Calculated results with some random noise added

[approximate HSE06] HfZrO4 (Pc), La on Hf's site next to N on O's site, an ordered alloy: 0/-2 thermodynamic level (from VBM) = 2.28 eV
[approximate HSE06] zinc-blende BAs, boron vacancy (remark: at or just beyond a band edge in HSE06): (+1/0) level measured from the valence band maximum = -0.19 eV
[approximate HSE06] wurtzite AlN, single Ga atom replacing Al and a single N vacancy side by side: transition level above valence band (0/-1) = 4.45 eV
[approximate HSE06] α-Al2O3, Ca on Al's site next to Ti on Al's site: transition level above valence band (0/-1) = 4.52 eV
[approximate HSE06] monoclinic HfO2, Si substituting for Hf adjacent to one Sc atom in place of a host Hf atom (remark: some electrons of Sc_Hf–Si_Hf(-3) may be the host's own): -2/-3 level relative to the VBM = 5.3 eV
[approximate HSE06] wurtzite GaN, In-on-Ga substitution and Mn substituting for Ga side by side: transition level above valence band (0/-1) = 1.78 eV
[approximate HSE06] 4H-SiC (P63mc), F_C substitution: (+3/+1) level measured from the valence band maximum = 1.21 eV
[approximate HSE06] molybdenite (MoS2) (P63/mmc), Re on Mo's site next to a vacancy of S: 0/-1 charge-state transition energy above the VBM = 0.46 eV
[approximate HSE06] beta-Si3N4, Mg_Si-O_N pair: transition level for 0/-1 relative to the VBM = 0.73 eV
[approximate HSE06] bixbyite In2O3, Mo on the In site next to a vacancy on the In site (remark: the host may rearrange around Mo_In–v_In(+3)): (+3/0) level measured from the valence band maximum = 1.43 eV
[approximate HSE06] rock-salt MgO, aluminum in place of one magnesium atom next to a H_i interstitial: ε(+2/0) above the valence band maximum = 4.67 eV
[approximate HSE06] α-quartz SiO2, 1NN complex of the N_O substitutional defect with the Mg-on-Si substitution (remark: Mg_Si–N_O(-3) may not be converged; Mg_Si–N_O can rearrange into a lower defect): -2/-3 thermodynamic level (from VBM) = 5.2 eV
[approximate HSE06] β-Ga2O3 (C2/m), calcium replacing a gallium atom paired with substitutional fluorine on the oxygen sublattice: transition level above valence band (+1/0) = 0.16 eV
[approximate HSE06] crystalline InGaZnO4, with Ga and Zn ordered in rows, substitutional F on the O site with a single Sn atom replacing Ga as its nearest neighbour: +2/0 level, VBM-referenced = 2.83 eV
[approximate HSE06] monoclinic ZrO2, N on the O sublattice with the F_O substitutional defect as its nearest neighbour (remark: F_O–N_O(+6) may not be converged; F_O–N_O(+5) may not be converged): ε(+6/+5) referenced to the valence band edge = 0.84 eV
[approximate HSE06] diamond cubic Si (Fd-3m), Pd atom occupying a Si site: +2/+1 charge-state transition energy above the VBM = -0.01 eV
[approximate HSE06] zinc-blende CdTe (F-43m), arsenic on the tellurium site (remark: the host may rearrange around As_Te(+1)): +1/-1 level relative to the VBM = 0.54 eV
[approximate HSE06] zinc-blende GaAs, O substituting for As immediately neighbouring Be occupying one Ga site (remark: the host may rearrange around Be_Ga–O_As(-2)): 0/-2 thermodynamic level (from VBM) = 1.13 eV